Machine-learning estimates, not calculations

tetragonal GeO2, C_i–Na_i pair by estimated HSE (remark: shallow levels aren't counted) -> E_CBM - E(1+/2+) 1.34 eV
4H-SiC, O_C–Sc_Si pair by estimated HSE (remark: shallow levels aren't counted) -> E_CBM - E(1-/0) 0.38 eV
β-Si3N4 (P63/m), Zn on Si's site next to a vacancy of Si by ML-HSE (remark: shallow levels aren't counted) -> E_CBM - E(6-/5-) 1.63 eV
monoclinic ZrO2 (P2_1/c, #14), Cd_Zr–Cl_O pair by ML-estimated HSE (remark: shallow levels aren't counted) -> E_CBM - E(2-/1-) 0.06 eV
zinc-blende ZnSe (F-43m), Al on Zn's site next to Si on Se's site by estimated HSE (remark: shallow levels aren't counted) -> E_CBM - E(0/1+) 1.84 eV
diamond cubic Si, Ag_Si–Bi_Si pair by ML-HSE (remark: shallow levels aren't counted) -> E_CBM - E(1-/0) 0.4 eV
zinc-blende AlAs, P_Al–Sn_Al pair by estimated HSE (remark: shallow levels aren't counted) -> E_CBM - E(1+/2+) 1.29 eV
bixbyite In2O3, V_In–V_In pair by ML-HSE (remark: shallow levels aren't counted) -> E_CBM - E(1-/0) 0.63 eV
wurtzite BeO, Cd_Be–Cl_O pair by ML-HSE (remark: shallow levels aren't counted) -> E_CBM - E(3-/1-) 0.31 eV
monoclinic HfO2 (P21/c), Ta on Hf's site next to interstitial Ni by ML-predicted HSE (remark: shallow levels aren't counted) -> E_CBM - E(2-/1-) 0.2 eV
sapphire (Al2O3), As_Al–Si_Al pair by ML-estimated HSE (remark: shallow levels aren't counted) -> E_CBM - E(2+/3+) 4.84 eV
wurtzite AlN (P63mc), C on Al's site next to O on N's site by surrogate HSE (remark: shallow levels aren't counted) -> E_CBM - E(1+/2+) 2.44 eV
ZB InP, As_In–Zr_In pair by ML-HSE (remark: shallow levels aren't counted) -> E_CBM - E(2+/3+) 1.06 eV
α-quartz SiO2 (P3_221, #154), F_O–Re_Si pair by ML-HSE (remark: shallow levels aren't counted) -> E_CBM - E(2+/3+) 6.82 eV
diamond-cubic Ge (Fd-3m, #227), P_Ge–Cu_i pair by ML-estimated HSE (remark: shallow levels aren't counted) -> E_CBM - E(0/2+) 0.22 eV
diamond (C), S_C–F_i pair by ML-HSE (remark: shallow levels aren't counted) -> E_CBM - E(1-/0) 0.74 eV
zinc-blende GaAs (F-43m, #216), Hf_Ga–N_As pair by ML-predicted HSE (remark: shallow levels aren't counted) -> E_CBM - E(0/1+) 0.16 eV
anatase TiO2 (I41/amd), interstitial Cr next to interstitial Ti by ML-estimated HSE (remark: shallow levels aren't counted) -> E_CBM - E(4+/5+) 0.92 eV
alpha-GaN, As_Ga–Fe_Ga pair by ML-predicted HSE (remark: shallow levels aren't counted) -> E_CBM - E(1-/0) 0.29 eV
MgO (Fm-3m), F on O's site next to interstitial Co by estimated HSE (remark: shallow levels aren't counted) -> E_CBM - E(1+/2+) 1.75 eV
A-type La2O3, F_i–N_i pair by ML-HSE (remark: shallow levels aren't counted) -> E_CBM - E(0/1+) 3.21 eV
zinc-blende ZnS (F-43m, #216), C_Zn–S_i pair by ML-estimated HSE (remark: shallow levels aren't counted) -> E_CBM - E(2-/1-) 0.39 eV